Crystal & Space group & System & Method & Remark & Result \\
\hline
K(110)/δ-MoN-type MoN(0001) interface & - & - & ML-r²SCAN+rVV10 & this method failed a lab check & work of separation 1.45 J m⁻² \\
YCuS₂(100) (Pnma)/Sr₄P₂O(001) (I4/mmm) interface & - & - & ML-r²SCAN+rVV10 with HSE06 band edges & - & valence band offset (YCuS₂ relative to Sr₄P₂O) -1.13 eV \\
CuGaS₂(110) (I4̄2d)/CuGaSe₂(101) (I4̄2d) interface & - & - & ML-r²SCAN+rVV10 with HSE06 band edges & - & valence band offset (CuGaS₂ relative to CuGaSe₂) -0.32 eV \\
NiAl(110)/X2 oxyorthosilicate-type Y₂SiO₅(1̄11) interface & - & - & ML-r²SCAN+rVV10 & this method failed a lab check & work of separation 1.15 J m⁻² \\
a-Zr₀.₄₄Ta₀.₄₁La₀.₁₅O₂.₁₃ & - & - & ML-r²SCAN+rVV10 & a learned potential made the glass & ρ 6.75 g/cc \\
YZn & #221 & - & ML-r2SCAN & - & ρ(300 K) 36.5 μΩ-cm \\
Cr₂AlC(0001) (P6₃/mmc)/Cs₂PtC₂(112̄0) (P3̄m1) contact & - & - & ML-r²SCAN+rVV10 with HSE06 band edges & this method failed a lab check & barrier height Φ_Bn 0.87 eV \\
Ca2TeO5 & P21/c & - & ML-r2SCAN & - & E_form -2.34 eV per atom \\
Y₂Ni₂Cl₅F₅ & #2 & - & ML-r²SCAN+U & without LO-TO splitting & highest Γ-point phonon frequency 479 cm⁻¹ \\
amorphous SiO₂/HfO₂ gate stack with 50% Eu–50% W oxide dipole layer & - & - & ML-r2SCAN & a learned potential made the glass; this method failed a lab check; the HfO2 is largely crystalline & V_t shift -0.291 V \\
amorphous Mg40Si28Al22Ta10 oxide & - & - & ML-HSE06 & a learned potential made the glass & predicted E_g (with band tails) 5.31 eV \\
GaSb/InₓAl₁₋ₓSb (x = 0.125) interface, (001) orientation, at the in-plane lattice constant of GaSb & - & - & ML-HSE06 + SOC & this method failed a lab check & valence band offset (GaSb relative to In₀.₁₂₅Al₀.₈₇₅Sb) 0.34 eV \\
amorphous As17Se33S33Zr17 & - & - & ML-r²SCAN+rVV10 & a learned potential made the glass & energy of formation from the elements -0.53 eV per atom \\
lithium trisilicate (Li₂Si₃O₇) & #57 & (120) face & ML-r2SCAN & - & surface energy per unit area 1.03 J m⁻² \\
In0.9375Al0.0625As0.5P0.5/AlAs0.125Sb0.875 on InP(001) & - & - & ML-HSE06 + SOC & this method failed a lab check & valence band offset (In₀.₉₃₇₅Al₀.₀₆₂₅As₀.₅P₀.₅ relative to AlAs₀.₁₂₅Sb₀.₈₇₅) -0.56 eV \\
Na₄Tm₃Zr₄ScSe₁₆ & #2 & - & ML-HSE06 & 4f levels left out & predicted E_g 1.91 eV \\